Machine-learning estimates, not calculations

formula & functional & remark & work of separation [J/m²] \\
\hline
CuAu(101) on a TaC(110) substrate & ML-predicted r²SCAN+rVV10 & this method has passed no lab check, and failed one on pairs that react & 3.51 \\
orthorhombic ZrSi(010)/hexagonal Er(0001) stack & ML-predicted r²SCAN+rVV10 & - & 2.97 \\
P6422 TaSi2(0001) on Pnma BaCu2Se2(001) & ML-predicted r²SCAN+rVV10 & this method failed a lab check: work of separation & 2.26 \\
tetragonal Rb2HgO2(001)/cubic CsPbBr3(100) stack & ML-predicted r²SCAN+rVV10 & - & 0.35 \\
Pm-3m LaMg(110) on Pm-3n Mo3Ga(110) & ML-predicted r²SCAN+rVV10 & - & 3.03 \\
rhombohedral Bi(01-12)/orthorhombic P2O5(100) stack & ML-predicted r²SCAN+rVV10 & this method failed a lab check: work of separation & 0.16 \\
orthorhombic Cu3Sn(100)/trigonal Ta2N(10-10) stack & ML-predicted r²SCAN+rVV10 & - & 3.13 \\
orthorhombic KCuO2(010)/trigonal Pr2O2S(0001) stack & ML-predicted r²SCAN+rVV10 & - & 0.6 \\
R3m NiS(11-20) on R-3m LiPb(10-11) & ML-predicted r²SCAN+rVV10 & - & 1.73 \\
R32 Ni3S2(01-12) on Fm-3m TbAs(100) & ML-predicted r²SCAN+rVV10 & - & 1.83 \\
I41/a SrWO4(101) on I4/mmm La2O2Te(101) & ML-predicted r²SCAN+rVV10 & - & 0.79 \\
cubic LaSe(100)/rhombohedral B6P(10-11) stack & ML-predicted r²SCAN+rVV10 & this method failed a lab check: work of separation & 2.17 \\
orthorhombic Pt3Ge2(001)/cubic Ir2P(100) stack & ML-predicted r²SCAN+rVV10 & - & 3.46 \\
orthorhombic Sb2S3(101)/orthorhombic PdS2(001) stack & ML-predicted r²SCAN+rVV10 & - & 0.26 \\
cubic MgCu2(100)/cubic HfN(100) stack & ML-predicted r²SCAN+rVV10 & - & 2.13 \\
Cmcm Hf3AlN(010) on P41212 TeO2(101) & ML-predicted r²SCAN+rVV10 & this method failed a lab check: work of separation & 5.06 \\
cubic ScSe(100)/cubic YRh2(111) stack & ML-predicted r²SCAN+rVV10 & - & 2.07 \\
tetragonal BaTe3(001)/tetragonal TmOI(001) stack & ML-predicted r²SCAN+rVV10 & - & 0.18 \\
TiAl(101) on a Nb-terminated Nb2AlC(0001) substrate & ML-predicted r²SCAN+rVV10 & this method has passed no lab check, and failed one on pairs that react & 4.4 \\
I41md TaAs(101) on P4/mmm CoPt(001) & ML-predicted r²SCAN+rVV10 & - & 4.44 \\
Ca(001) on a BaO-terminated BaSnO3(001) substrate & ML-predicted r²SCAN+rVV10 & this method failed a lab check: a work of adhesion's change between two substrates & 0.97 \\
cubic HfW2(111)/cubic NdHg(110) stack & ML-predicted r²SCAN+rVV10 & - & 3.31 \\
Ag(001) on a Sc-terminated ScB2(11−21) substrate & ML-predicted r²SCAN+rVV10 & this method has passed no lab check, and failed one on pairs that react & 1.84 \\
cubic ZrMo2(110)/SiC(110) [F-43m] stack & ML-predicted r²SCAN+rVV10 & this method failed a lab check: work of separation & 4.43 \\